README: all listed values are machine-learned estimates of what the stated method would give and should not be cited as calculations or measurements. Some random noise has been added.

For a tellurium–chlorine defect pair (Te_P–Cl_P) in GaP, ML-HSE06 gives the Eb (neutral pair from neutral constituents, energy released on pairing) as 0.0 eV.
Density functional theory with ML-HSE06 puts the binding energy of the complex (neutral defects, positive = bound) for a nearest-neighbor Be(Y)–La(Y) pair in cubic Y₂O₃ at about 0.84 eV.
Method: ML-HSE06; property: binding energy (positive if they attract) (between neutral defects); structure: the Bᵢ–Zn_{Y} pair in cubic yttria; value: 5.7 eV.
Note that the ML-HSE06 association energy (neutral pair from neutral constituents, energy cost of separating the pair) for a complex of titanium-site lithium and interstitial sulfur in rutile TiO2 (P4_2/mnm, no. 136) is 4.79 eV.
In ML-HSE06, the E$_b$ for neutral pair from neutral constituents (> 0 is attractive) associated with a Pd–vacancy defect pair (Pd$_{\mathrm{i}}$–V$_{\mathrm{Zn}}$) in cubic ZnS is 4.74 eV.
Going by ML-HSE06, the neutral-pair binding energy (positive when the pair is more stable than its separate neutral parts) for a defect pair in ML WS2 with a single Sc atom replacing W next to one Mn atom in place of a host W atom should be about 1.2 eV.
Density functional theory with ML-HSE06 puts the binding energy E_b (neutral pair from neutral constituents, isolated defects minus complex) for P on the Hf site paired with N in an interstitial position (P_{Hf}–N_{i}) in ZrHfO4 (Pc, ordered mixed crystal) at about 4.5 eV.
In the ML-HSE06 description of Mn occupying one Te site adjacent to one W atom in place of a host Te atom in ML MoTe2 (remark: all defects neutral), the binding energy is 1.1 eV.
For aluminum at an interstitial site next to palladium substituting for gallium in wurtzite gallium mononitride (P6₃mc), the ML-HSE06 E_bind for neutral pair from neutral constituents (isolated defects minus complex) is 3.3 eV.
For gold at an interstitial site adjacent to a lanthanum vacancy in A-La2O3, we find the ML-HSE06 pair binding energy (positive = bound) for neutral pair from neutral constituents to be 4.4 eV.
